# Values estimated by a neural network for known or invented materials (not simulated directly)

ML-r2SCAN+rVV10 predicts that Pm-3m HoMg(110) on F-43m ZnTe(110) (remark: this method failed a lab check) has an ideal work of separation of 1.58 J/m^2.
ML-r2SCAN+rVV10 gives the cubic gallium phosphide (110)/orthorhombic silver copper sulfide (001) interface (remark: this method failed a lab check) an ideal work of separation of 1.03 J/m^2.
ML-r2SCAN+rVV10 gives the tetragonal barium ditelluride (112)/hexagonal ruthenium(0001) interface (remark: this method failed a lab check) an ideal work of separation of 2.06 J/m^2.
ML-r2SCAN+rVV10 predicts that the hexagonal SrAg$_5$(10$\bar{1}$0)/orthorhombic nickel monosilicide (011) interface, fit 2 (remark: this method failed a lab check) has an ideal work of separation of 2.28 J/m^2.
ML-r2SCAN+rVV10 predicts that the cubic iron(100)/cubic barium stannate (100) interface (remark: this method failed a lab check) has an ideal work of separation of 2.96 J/m^2.
ML-r2SCAN+rVV10 gives the orthorhombic platinum silicide (011)/tetragonal Cu$_2$CdSnTe$_4$(101) interface (remark: this method failed a lab check) an ideal work of separation of 1.26 J/m^2.
ML-r2SCAN+rVV10 gives the cubic aluminum(100)/tetragonal CdZnTe$_2$(100) [zincblende (110)] interface (remark: this method failed a lab check) an ideal work of separation of 0.58 J/m^2.
ML-r2SCAN+rVV10 predicts that P2/c ScNbO4(110) on P-4m2 AlLuAs2(100) [zincblende (110)] (remark: this method failed a lab check) has an ideal work of separation of 1.27 J/m^2.
ML-r2SCAN+rVV10 predicts that the cubic LaPd$_3$(110)/tetragonal BaZrN$_2$(001) interface (remark: this method failed a lab check) has an ideal work of separation of 1.69 J/m^2.
ML-r2SCAN+rVV10 gives Fm-3m InTe(100) on P31c Ge3N4(10-10) (remark: this method failed a lab check) an ideal work of separation of 1.38 J/m^2.
ML-r2SCAN+rVV10 gives the orthorhombic platinum silicide (100)/monoclinic strontium metasilicate (11$\bar{1}$) interface (remark: this method failed a lab check) an ideal work of separation of 0.98 J/m^2.
ML-r2SCAN+rVV10 gives the cubic lithium oxide (111)/hexagonal aluminum nitride (10$\bar{1}$0) interface (remark: this method failed a lab check) an ideal work of separation of 1.48 J/m^2.
ML-r2SCAN+rVV10 predicts that P21/c TaON(100) on Cmce Ga(001) (remark: this method failed a lab check) has an ideal work of separation of 1.02 J/m^2.
ML-r2SCAN+rVV10 predicts that the hexagonal cobalt(0001)/rhombohedral calcium stannate (0001) interface (remark: this method failed a lab check) has an ideal work of separation of 0.69 J/m^2.
ML-r2SCAN+rVV10 gives R-3 NaBiO3(0001) on Imma Zn2SnO4(101) [spinel (111)] (remark: this method failed a lab check) an ideal work of separation of 1.25 J/m^2.
ML-r2SCAN+rVV10 gives the monoclinic Bi$_2$In$_4$S$_9$(001)/tetragonal germanium dioxide (110) interface, fit 2 (remark: this method failed a lab check) an ideal work of separation of 0.76 J/m^2.
ML-r2SCAN+rVV10 predicts that R-3m Sr3P2O8(0001) on I-42m Cu2ZnSiTe4(110) (remark: this method failed a lab check) has an ideal work of separation of 0.40 J/m^2.
ML-r2SCAN+rVV10 predicts that Pm-3m TiIr3(110) on I-42d CuInSe2(110) (remark: this method failed a lab check) has an ideal work of separation of 2.70 J/m^2.
ML-r2SCAN+rVV10 gives P63/mmc Re(0001) on R-3m NaErS2(10-14) (remark: this method failed a lab check) an ideal work of separation of 1.37 J/m^2.
ML-r2SCAN+rVV10 predicts that the cubic NdHg(110)/orthorhombic rhodium(III) oxide (001) interface (remark: this method failed a lab check) has an ideal work of separation of 3.74 J/m^2.
ML-r2SCAN+rVV10 gives P4/mmm Ba2Nb5O9(001) on Pbcn MgTe2O5(010) (remark: this method failed a lab check) an ideal work of separation of 1.52 J/m^2.
ML-r2SCAN+rVV10 gives the cubic copper(I) bromide (100)/hexagonal aluminum nitride (11$\bar{2}$0) interface (remark: this method failed a lab check) an ideal work of separation of 1.06 J/m^2.
ML-r2SCAN+rVV10 gives the hexagonal titanium(0001)/trigonal tellurium(10$\bar{1}$0) interface, fit 2 (remark: this method failed a lab check) an ideal work of separation of 3.07 J/m^2.
ML-r2SCAN+rVV10 gives P42/mnm IrO2(110) on P63/mmc Zr(10-11), fit 2 (remark: this method failed a lab check) an ideal work of separation of 6.54 J/m^2.